Estimates for ideal, clean interfaces

Pnna BiTaO4(010) on R3m MoS2(0001) / ML-estimated r2SCAN+rVV10 / separation work: 0.28 J/m²
Fm-3m Ca(110) on R-3m Bi2Te3(0001) / ML-estimated r2SCAN+rVV10 (remark: this method failed a lab check: work of separation) / separation work: 2.32 J/m²
film of cubic TaN (100) on rhombohedral Ni3Se2 (10-11) / ML-estimated r2SCAN+rVV10 / separation work: 1.56 J/m²
Pb (001) bonded to Ta-terminated tungsten carbide-structured TaN (10−11) / ML-estimated r2SCAN+rVV10 (remark: this method has passed no lab check, and failed one on pairs that react) / ideal work of separation (W_sep): 2.23 J/m²
film of rhombohedral NdAlO3 (11-20) on ferroelectric orthorhombic HfO2 (110) / ML-estimated r2SCAN+rVV10 / separation work: 2.46 J/m²
film of tetragonal Ba2HfS4 (001) on hexagonal SrIn2P2 (0001) / ML-estimated r2SCAN+rVV10 / separation work: 0.88 J/m²
film of β-Co (111) on cubic Ir3Ge7 (110) / ML-estimated r2SCAN+rVV10 / separation work: 3.27 J/m²
film of orthorhombic CuTe (001) on hexagonal Ti2AlC (0001) / ML-estimated r2SCAN+rVV10 / separation work: 2.47 J/m²
film of cubic YPd3 (111) on cubic AlAs (110) / ML-estimated r2SCAN+rVV10 (remark: this method failed a lab check: work of separation) / separation work: 1.85 J/m²
P213 FeSi(100) on I4/mmm Ba2PbO4(001) / ML-estimated r2SCAN+rVV10 / separation work: 2.34 J/m²
film of hexagonal Ti2InN (0001) on AlB2-type YbSi2 (10-11) / ML-estimated r2SCAN+rVV10 / separation work: 3.5 J/m²
film of t-HfO2 (100) on cubic Cs2SnCl6 (110) / ML-estimated r2SCAN+rVV10 / separation work: 0.39 J/m²